ordered TlTe0.8Se0.2(310) surface in I4/m, #87 by ML-r2SCAN+rVV10 => surface energy 0.36 J/m2